# Estimates from a network trained on simulations for real and hypothetical materials (not first-principles results)

Calculations on the Ti-Zn-Co compound Ti3ZnCo4 (P4/mmm, #123) with ML-r²SCAN yield an imaginary dielectric function ε2(633 nm) of 26.1.